Estimates, from a fitted model

The room-temperature ML-estimated forbidden gap of Cd0.96Co0.04Se is 1.1 eV.